ML-HSE06 hybrid DFT gives Zr2MoO4(PO4)2 in Pbcn an electronic permittivity of 2.90. ML-HSE06 hybrid DFT gives BaCuO2(O2) in P-1 an electronic permittivity of 3.90. ML-r2SCAN meta-GGA predicts that ScGa5(AsO3)6 in P-3 has an electronic permittivity by r2SCAN of 3.54. ML-r2SCAN meta-GGA predicts that Ba24Hf8Te5Se35 in Pc has an electronic permittivity by r2SCAN of 5.83. ML-r2SCAN and r2SCAN+rVV10 predicts that GeAs2O7 in R-3c has an electronic permittivity of 3.08. ML-PBEsol+U gives CaNiO3 in P6_3/mmc an electronic permittivity of 7.68. ML-r2SCAN meta-GGA gives ordered K0.5Na0.5TaO3 in P-1 an electronic permittivity of 3.45. ML-r2SCAN meta-GGA gives RbTiCu3F10 in P4_2/mnm an electronic permittivity of 5.96. ML-r2SCAN meta-GGA gives Sc4PaNb3O16 in Cmcm an electronic permittivity by r2SCAN of 5.06. ML-r2SCAN meta-GGA gives C4H6O3Se2 in C2 an electronic permittivity of 3.27. ML-r2SCAN meta-GGA predicts that AgInSnSe4 in Imma has an electronic permittivity of 10.1. ML-r2SCAN meta-GGA predicts that Ca2SeS in P-6m2 has an electronic permittivity by r2SCAN of 4.80.